body-centered cubic Nb(100)/tetragonal KGa₃(112) by ML-r2SCAN+rVV10 with HSE06 band edges (remark: this method failed a lab check) → Schottky barrier height for electrons 0.47 eV